Estimated by a model fitted to DFT

Fm-3m Fe3Al(100) on Pm-3m Ca3PN(100) by ML-estimated r2SCAN+rVV10 (remark: this method failed a lab check: work of separation) → W_sep 1.86 J/m²
film of ZrTe (10-10) [P-6m2] on NiSb (10-10) [P6_3/mmc] by ML-estimated r2SCAN+rVV10 → W_sep 0.62 J/m²
film of YB12 (111) [Fm-3m] on Ge (111) [Fd-3m] by ML-estimated r2SCAN+rVV10 (remark: this method failed a lab check: work of separation) → W_sep 2.3 J/m²
film of CrB4 (101) [Pnnm] on TaS2 (0001) [P6_3/mmc] by ML-estimated r2SCAN+rVV10 → W_sep 1.61 J/m²
film of Hf (0001) [P6_3/mmc] on NaBiO3 (0001) [R-3] by ML-estimated r2SCAN+rVV10 (remark: this method failed a lab check: work of separation) → W_sep 8.6 J/m²
film of ZnAl2Se4 (100) [I-4] on ZnSb (100) [Pbca] by ML-estimated r2SCAN+rVV10 → W_sep 0.3 J/m²
film of CaCrO4 (101) [I4_1/amd] on CdBr2 (0001) [P6_3mc] [4H polytype] by ML-estimated r2SCAN+rVV10 → W_sep 0.28 J/m²
CuAu(101) on Ti-ended Ti2AlN(0001) (211 MAX structure) by ML-estimated r2SCAN+rVV10 (remark: this method has passed no lab check, and failed one on pairs that react) → W_sep 4.33 J/m²
film of Y2C3 (100) [I-43d] on Mg3NF3 (100) [Pm-3m] by ML-estimated r2SCAN+rVV10 (remark: this method failed a lab check: work of separation) → W_sep 1.03 J/m²
P63/mmc Ru(10-10) on P-421c Pd4Se(001) by ML-estimated r2SCAN+rVV10 → W_sep 4.12 J/m²
film of NbSi2 (0001) [P6_222] on ScSb (100) [Fm-3m] by ML-estimated r2SCAN+rVV10 → W_sep 2.09 J/m²
Pmn21 Cu3PSe4(010) on Fd-3m C(110) by ML-estimated r2SCAN+rVV10 → W_sep 1.9 J/m²
R-3m PdCoO2(01-12) on Fm-3m GeTe(100) by ML-estimated r2SCAN+rVV10 (remark: this method failed a lab check: work of separation) → W_sep 1.08 J/m²
film of MnGa (001) [P4/mmm] on ZrGeTe4 (010) [Cmc2_1] by ML-estimated r2SCAN+rVV10 (remark: this method failed a lab check: work of separation) → W_sep 1.47 J/m²
film of TiRe (110) [Pm-3m] on Ni3N (0001) [P6_322] by ML-estimated r2SCAN+rVV10 → W_sep 5.65 J/m²
film of LaCuO3 (11-20) [R-3c] on CuGaS2 (110) [I-42d] by ML-estimated r2SCAN+rVV10 (remark: this method failed a lab check: work of separation) → W_sep 1.48 J/m²
film of Mo3Ga (110) [Pm-3n] on Bi12SiO20 (110) [I23] by ML-estimated r2SCAN+rVV10 (remark: this method failed a lab check: work of separation) → W_sep 2.88 J/m²
film of Na2S (111) [Fm-3m] on LaCuOS (102) [P4/nmm] by ML-estimated r2SCAN+rVV10 → W_sep 0.45 J/m²
film of YIr2 (110) [Fd-3m] on CaWO4 (001) [I4_1/a] by ML-estimated r2SCAN+rVV10 (remark: this method failed a lab check: work of separation) → W_sep 1.26 J/m²
film of Mg (10-10) [P6_3/mmc] on NbPd3 (101) [I4/mmm] by ML-estimated r2SCAN+rVV10 → W_sep 3.04 J/m²
film of Fe3Al (100) [Fm-3m] on GaN (100) [F-43m] by ML-estimated r2SCAN+rVV10 (remark: this method failed a lab check: work of separation) → W_sep 4.51 J/m²
P3121 Te(10-10) on Fm-3m LiI(100) by ML-estimated r2SCAN+rVV10 → W_sep 0.21 J/m²
film of CuRhO2 (01-12) [R-3m] on InF3 (10-14) [R-3c] by ML-estimated r2SCAN+rVV10 → W_sep 1.3 J/m²
film of Hf (10-11) [P6_3/mmc] on YPO4 (110) [I4_1/amd] by ML-estimated r2SCAN+rVV10 (remark: this method failed a lab check: work of separation) → W_sep 1.6 J/m²